Rough figures, taken from calculations and perturbed at random

formula	space group	system	theory	remark	result
alpha-Al2O3	-	Si–Ca complex (Si_{Al}–Ca_{Al})	approximate DFT-HSE06	some electrons of Ca_Al–Si_Al(-4) may be the host's own; the host may rearrange around Ca_Al–Si_Al(-4)	(2-/4-) charge transition level above the VBM 7.85 eV
HfO2	Pca21	Mg on Hf's site next to Ti on Hf's site	approximate DFT-HSE06	-	(2-/3-) charge transition level above the VBM 4.16 eV
4H-SiC	-	P–As complex (P_{Si}–As_{Si})	approximate DFT-HSE06	-	(2+/0) charge transition level above the VBM 3.01 eV
quartz (SiO2)	No. 154	H–B complex (H_{i}–B_{Si})	approximate DFT-HSE06	B_Si–H_i(-2) is lower with its parts further apart; the host may rearrange around B_Si–H_i(-2)	(0/2-) charge transition level above the VBM 6.83 eV
ordered Hf0.5Zr0.5O2	No. 7	vacancy–C complex (V_{O}–C_{O}), ordered alloy phase	approximate DFT-HSE06	-	(0/2-) charge transition level above the VBM 4.78 eV